Surrogate-model predictions

{"formula": "HfO2", "sg": "Pca21", "case": "Lu on Hf's site next to a vacancy of Hf", "xc": "surrogate HSE06", "binding energy of the complex for E_F = E_v + E_g/2 (positive means attraction) [eV]": -0.48}